# Properties predicted by machine learning for known or invented materials

Calculations on In2PbAu9 (P63/m) with ML-r²SCAN yield an electronic density of states at the Fermi level N(E_F) of 0.299 per eV per atom. Calculations on Y2Mg2BeAl4Te12 (R-3m) with ML-HSE06+D3 yield an estimated direct band gap of 1.40 eV. With ML-r²SCAN, we obtain for ordered Zr0.75Ti0.25C (R-3m) a width of the energy range where the principal components of Re ε differ in sign of 0.000 eV. With ML-r²SCAN, we obtain for Tb2Sn2O7 (Fd-3m) (at 300 K) a percentage contribution of four-phonon processes to the scattering of heat-carrying phonons of 14.7.